These calculated values have been blurred a little, so none is exact

monoclinic HfO2 in P21/c, complex of Ti at a Hf site and a V_Hf vacancy by approximate HSE06 (remark: Ti_Hf–v_Hf(-4) may not be converged; some electrons of Ti_Hf–v_Hf(-5) may be the host's own; Ti_Hf–v_Hf(-5) may not be converged; Ti_Hf–v_Hf can rearrange into a lower defect) => ε(-4/-5) − E_V 5.38 eV
theta-Al2O3, one Hf atom in place of a host Al atom directly beside F at a site normally held by O by approximate HSE06 => transition level above valence band (+2/0) 5.24 eV
wurtzite GaN, Sn in place of one Ga atom beside a Ge atom occupying a Ga site by approximate HSE06 (remark: at or just beyond a band edge in HSE06) => transition level above valence band (+2/0) 3.04 eV
α-quartz SiO2, C occupying one Si site adjacent to an extra K atom between lattice sites by approximate HSE06 => location of ε(+1/0) above the valence band edge 5.22 eV